Estimated by a model fitted to DFT

Q: What does ML-r2SCAN+rVV10 give for δ-TaNi3 (100) with a trigonal Ta2C (10-10) overlayer?
A: The work of separation (WoS) is 5.47 J/m².

Q: What does ML-r2SCAN+rVV10 give for trigonal Pr2O2Se (0001) with a cubic CoGa (110) overlayer (remark: this method failed a lab check: work of separation)?
A: The work of separation (WoS) is 1.05 J/m².

Q: What does ML-r2SCAN+rVV10 give for rhombohedral RbHoO2 (10-14) with a cubic Bi2Sn2O7 (110) overlayer?
A: The work of separation (WoS) is 0.98 J/m².

Q: What does ML-r2SCAN+rVV10 give for β-Li3Sb (110) with an orthorhombic CaZrO3 (100) overlayer?
A: The work of separation (WoS) is 1.06 J/m².